Task: estimate the ML-r²SCAN and HSE06 result for YBiAl2S6 (Pmn21).
Answer: largest shear d 14.1 pC/N

Q: What does ML-DFT (r2SCAN) give for monoclinic barium nickel germanide (Ba<sub>8</sub>NiGe<sub>2</sub>) (C2/m)?
A: The spin polarisation of current is 11 %.

Q: What does ML-DFT (r2SCAN) give for amorphous Si58Bi20Ta22 (remark: a learned potential made the glass)?
A: The mean bond length is 2.669 Å.

Task: estimate the ML-DFT (r2SCAN) result for In2IrGa6 (P42/m).
Answer: wavelength (dip in reflectance) 518 nm

Q: What does ML-r²SCAN+rVV10 give for monoclinic BP<sub>8</sub>Pb<sub>7</sub>F<sub>55</sub> (C2)?
A: The distance to the next conduction band is 0.10 eV.

Task: estimate the ML-r²SCAN+rVV10 result for tetragonal In<sub>2</sub>AlAsP<sub>2</sub> (I-4m2).
Answer: density 4.47 g/cm³

Q: What does ML-DFT (r2SCAN) give for triclinic Ag<sub>3</sub>SnTe<sub>2</sub>H<sub>2</sub>OsO<sub>12</sub> (P1)?
A: The Poisson ratio is 0.333.

Q: What does ML-DFT (r2SCAN) give for a neutral vacant Sc site in orthorhombic magnesium scandium oxide (MgSc<sub>2</sub>O<sub>4</sub>) (Pnma) (Sc-rich)?
A: The change of net moment is 1.11 μB.